Values estimated by a neural network for real and hypothetical materials (not simulated directly)

Formula & Symmetry & Functional & Remark & Result \\
\hline
Al$_{x}$Ga$_{1-x}$N (x = 0.1875)–In$_{x}$Ga$_{1-x}$N (x = 0.125) heterointerface, (0001) orientation, at the in-plane lattice constant of InN & - & ML-HSE06 + SOC & this method failed a lab check & band offset VBM(Al$_{0.1875}$Ga$_{0.8125}$N) − VBM(In$_{0.125}$Ga$_{0.875}$N) -0.09 eV \\
Ba3 Ca4 Rh1 & P4/mmm, tetragonal & ML-r²SCAN & - & E$_{form}$ -0.10 eV/atom \\
a-Si$_{21}$Ti$_{12.3}$O$_{66.7}$ & - & ML-r2SCAN+rVV10 & a learned potential made the glass & mass density 2.64 g/cm3 \\
cubic NaCl(100) covered by hexagonal YSi$_{2}$(10$\bar{1}$0) & - & ML-r2SCAN+rVV10 with HSE06 band edges & this method failed a lab check & E$_{c}$ − E$_{F}$ at the interface 3.01 eV \\